Surrogate-model predictions

* m-HfO2, zirconium substitutional on hafnium paired with a silver substitutional on hafnium: ML-HSE06 (remark: shallow levels aren't counted) charge-state transition level (0/−1) under the CBM 4.8 eV